1. AgCuAlF6 [P-31c, #163]: ML-DFT-HSE06 birefringence Δn 0.04